# A fitted model's guesses (not simulated directly)

When FeBi3Ti2O10 (P21) is calculated with ML-r2SCAN+U, the Debye temperature is 383 K.
When Ag1 Mg2 Pd9 (P4/mmm, tetragonal) is calculated with ML-r2SCAN, the Debye temperature is 281 K.
When SmCuIn2 (Cmcm) is calculated with ML-r2SCAN, the Debye temperature is 254 K.
We ran ML-r2SCAN on Al1 In3 Pu2 Ti1 (P2_1, monoclinic) and found that its Debye temperature is 233 K.
When P3 Sr2 Y1 (Immm, orthorhombic) is calculated with ML-r2SCAN, the Debye temperature is 340 K.
When P1 Sc2 Se1 (R-3m, rhombohedral) is calculated with ML-r2SCAN+rVV10, the Debye temperature is 477 K.
We ran ML-r2SCAN on Al3 Au4 Ba2 Mg1 (C2/m, monoclinic) and found that its Debye temperature is 161 K.
When La6 Ru2 Zn1 (C2/m, monoclinic) is calculated with ML-r2SCAN, the Debye temperature is 156 K.